Formula & Symmetry & Method & Result \\
\hline
SrMg7Al8Po20 & P4/n, #85 & ML-r2SCAN, quasi-harmonic to first order & average linear CTE at 300 K (r2SCAN) 10.0 ppm/K \\
Ca3ZnNi22O44 & P-4, #81 & ML-r2SCAN and HSE06 & ε∞ 6.20 \\
Li3Eu3Lu15Se2S17 & P2/m, #10 & ML-DFT (r2SCAN) & modulus of rigidity 51 GPa \\
SrCu2As2 & P4mm, #99 & ML-DFT (r2SCAN) & modulus of rigidity 32.7 GPa \\